Estimates, from a fitted model

# ML-estimated static dielectric constant; ML-estimated enthalpy of formation [eV/atom]
Ta0.24Nb0.76AgO3 is 239, -2.10
ErBa4B3O10 is 11.6, -3.22
Mn2K2O3 is 10.8, -1.85
KTlO2 is 11.6, -1.21
Zn3Li2K2Se3S2 is 9.5, -1.21
Pa-3 SnSb2O7 is 12.3, -1.64
CuNb2Sr3O9 is 32.4, -2.92
Pbcn W2MnO5 is 13.7, -2.06
TaLaBa2O6 is 39.7, -3.41
Ca0.82Sr0.18MnO3 is 36.8, -2.58
Gd2.97Pb0.03Fe5O12 is 19.1, -2.54
CrCs4SbO6 is 9.5, -1.90
C2/c CaHo0.096Al0.064Co0.92Si1.92O6 is 8.4, -2.96
TbTeO4Cl is 9.3, -2.22
Cd0.4Zn0.6O is 9.7, -1.58
ScLiCl4 is 7.3, -2.29